Estimates, from a fitted model

Columns: ML-estimated fundamental band gap [eV]; ML-estimated highest phonon frequency [cm-1]; ML-estimated thermal conductivity κ [W/m·K]
Pnma GaH10N2Cl5O, 5.37 2812 1.0
Ag₃DyCs₂Se₄, 1.83 207 0.40
P321 Cs3Sb0.63Bi1.37Cl9, 2.86 306 0.29
Sc₃Zn₃P₅, 0.72 374 4.1
Zn₀.₉₆Ca₀.₀₄O (P6₃mc, no. 186), 3.30 576 15
Cs₅Sb₂S₄Cl₉, 2.68 424 0.46
NaSbS₂O₈, 4.60 1192 1.6
ZnTe₀.₀₄Se₀.₉₆, 2.56 218 9
ReF₃, 2.07 605 6.2
Zn₇KAs₅, 0.90 232 1.4
Y₂Se₂S, 2.38 276 2.5
HgTlSbSe3, 1.43 221 0.37
NaOF₀.₀₅H₀.₉₅, 5.36 3446 4.9
In₂Tl₂SiSe₆, 2.00 444 0.43
ZnBaTeCl, 2.44 237 0.9
In2NiSe4, 0.97 265 2.4
RbScS₂O₆, 5.47 1086 2.0
Ag₂CaGeS₄, 1.92 403 0.63
DyPrO₃, 5.07 592 2.0
Ba₃Ag₂Te₄, 1.86 141 0.8
CdBaGeSe₄ (Ama2, no. 40), 2.57 293 0.77
Al₀.₇₃In₀.₂₇N, 3.87 771 20
K₂PdI₆O₁₈, 2.04 833 1.2
PrGa₃O₆, 4.34 778 4.6
EuRbSiSe₄, 1.45 420 0.9
Mg₀.₀₅Ba₀.₉₅CuTeF, 2.34 265 1.3
LaSr2SbO6, 4.04 700 2.1
FeCu₂O₃, 1.37 629 6.2
YLiS₂ (Pna2₁, no. 33), 3.59 336 3.2
Sc₂O₂.₉S₀.₁, 5.34 688 9
Cu2BeGeSe4, 1.62 505 3.5
Sn₂.₈₅Al₀.₁₅N₄ (Fd-3m, no. 227), 1.84 785 23